Learned estimates of DFT results for possibly hypothetical materials

La2Se6Tl3Y (No. 12), T = 300 K by ML-r2SCAN+rVV10 -> isotopically pure lattice thermal conductivity 0.96 W/(m K)
Ta4TiH2SO16 (Pnma), at 300 K by ML-r²SCAN -> isotopically pure lattice thermal conductivity 2.96 W/(m K)
O7ThV2 (No. 11), T = 300 K by ML-r2SCAN+U -> isotopically pure lattice thermal conductivity 1.74 W/(m K)
Al2Ga2Mg4S5Te5 (No. 2) by ML-r2SCAN+rVV10 -> mean lattice thermal conductivity with one isotope of each element at 300 K by the Boltzmann equation in r2SCAN 3.3 W/(m K)
O5RaTi2 (No. 62), T = 300 K by ML-r²SCAN -> isotopically pure lattice thermal conductivity 3.8 W/(m K)
Sr2ZnCdS4O16 (P43), at 300 K by ML-r2SCAN+U -> isotopically pure lattice thermal conductivity 0.97 W/(m K)
BaPdSe (No. 198), temperature: 300 by ML-r²SCAN -> mean lattice thermal conductivity with one isotope of each element at 300 K by the Boltzmann equation in r2SCAN 1.09 W/(m K)
CaGeLi2Se4 (No. 82) by ML-r2SCAN+rVV10 -> mean lattice thermal conductivity with one isotope of each element at 300 K by the Boltzmann equation in r2SCAN 1.33 W/(m K)